Learned estimates of DFT results for known or invented materials (not first-principles results):

## NaP4 (P21/c), (10-2)-oriented surface, from the bulk band edges
ML-DFT (r2SCAN) results
ionization potential: 4.2 eV

## AlSiOxNy glass (Al:Si = 50:50, O:N = 77:23)
an ML model of a learned potential results
ρ: 2.7 g/cm3

## BaSb2As (C2), (31-2) surface
ML-BEEF-vdW, on RPBE's structures results
BEEF-vdW adsorption energy of CO: -0.3 eV

## Cs2LiAsO4 (I-4)
ML-hybrid DFT (HSE06) results
predicted band gap E_g: 5.8 eV

## Sb27Te73 glass
ML-r2SCAN+D3 results
remark: a learned potential made the glass
predicted energy gap excluding band tails: 0.9 eV

## monolayer WS2 on WSi2(110)
ML-r2SCAN+rVV10 with HSE06 band edges results
remark: this method failed a lab check
n-type Schottky barrier: 0.5 eV

## Ti4NiO10 (I41/a), Ir_Ti
ML-hybrid DFT (HSE06) results
remark: further charges may be stable
donor level (+1/0) above E_v: 1.2 eV

## InPd2La (P63/mmc), V_La×, μ_La at the La-rich limit
ML-DFT (r2SCAN) results
E_form: 4.0 eV

## GaCoGe (R-3m)
ML-DFT (r2SCAN) results
predicted band gap E_g: 0.0 eV

## AgScSe2 (10-12) [P-3m1]/CaB2O4 (101) [Pbcn]
ML-r2SCAN+rVV10 with HSE06 band edges results
valence band lineup (film measured from the substrate): 3.7 eV

## Ag3MgY2 (P-3m1), (01-12)-oriented surface
ML-DFT (r2SCAN) results
work function: 3.4 eV

## amorphous S58Zn25Ba17 oxide
ML-r2SCAN+rVV10 results
remark: a learned potential made the glass
Young modulus: 41 GPa

## 4H-SiC–a-Al0.7Sr0.3O1.35 interface
ML-r2SCAN with hybrid band edges results
remark: a learned potential made the glass; this method failed a lab check
electron tunneling barrier: 0.8 eV

## Hf0.47La0.32Y0.12Si0.09O1.78 glass
ML-r2SCAN with HSE06's shift results
remark: a learned potential made the glass; this method failed a lab check
predicted Tauc optical gap: 5.6 eV

## RuReTi2 (Fm-3m), (100)-oriented surface
ML-DFT (r2SCAN) results
work function: 3.7 eV

## ZnO (0001) with a Sc overlayer
ML-DFT (r2SCAN) results
interfacial energy: -7.1 J/m²

## amorphous Se75Sr25 oxynitride with 40% N
ML-hybrid DFT (HSE06) results
remark: a learned potential made the glass
predicted E_gap (incl. tail states): 3.3 eV

## Cd15Ni13Mn2O32Ag2 (Cm)
ML-r2SCAN+U results
bulk elastic modulus: 158 GPa

## CuCa5O6 (P213)
ML-r2SCAN+U results
α_V/3 at 300 K: 13 10⁻⁶/K

## Lu2Pb6O9 (Cccm)
ML-DFT (r2SCAN) results
remark: without LO-TO splitting
highest Γ-point phonon frequency: 611 cm^-1

## MgSiB2 (P42/mmc)
ML-DFT (r2SCAN) results
modulus of rigidity (G): 84 GPa

## As17Ge18Te65 glass
ML-r2SCAN with HSE06's shift results
remark: a learned potential made the glass; this method failed a lab check
predicted Tauc optical gap: 0.6 eV

## AlAsSb (75% Sb)/In0.375Al0.625As0.4375Sb0.5625, coherently strained to (001)-oriented In0.5Al0.5As
ML-HSE06 + spin-orbit coupling results
remark: this method failed a lab check
conduction band lineup (second layer measured from the first layer): 0.1 eV

## Sn3Zn13La6Ca6Ge11 (P-4m2)
ML-DFT (r2SCAN) results
predicted band gap E_g: 0.0 eV

## B9Fe85Ni6 glass
ML-DFT (r2SCAN) results
remark: a learned potential made the glass
ρ: 7.6 g/cm3

## InGaAs (18.75% In)/Al0.8125Ga0.1875As0.8125P0.1875, coherently strained to (001)-oriented In0.25Ga0.75As
ML-HSE06 + spin-orbit coupling results
remark: this method failed a lab check
conduction band lineup (second layer measured from the first layer): 0.4 eV

## FePbCs2I5F (Cm)
ML-hybrid DFT (HSE06) results
predicted band gap E_g: 2.7 eV

## In2Sc2La3BaS4 (P4/mmm)
ML-r2SCAN+rVV10 results
bulk elastic modulus: 65 GPa

## Sr3Pd4Si4 (Immm)
ML-DFT (r2SCAN) results
ΔE_f: -0.8 eV atom⁻¹

## SiTi4N6 (C2/m), (131) surface
ML-DFT (r2SCAN) results
work function: 3.5 eV

## VCrLi2S4 (P21/c), v_S
ML-DD-RSH-CAM results
remark: further charges may be stable
donor level (+1/0) above E_v: 1.5 eV

## B21Co70Sc9 glass
ML-DFT (r2SCAN) results
remark: a learned potential made the glass
ρ: 7.5 g/cm3